Surrogate-model predictions

* Heusler Co2FeSi(100) grown on tetragonal Zr3Te(110): estimated r2SCAN+rVV10 work of separation per unit area 4.8 J/m^2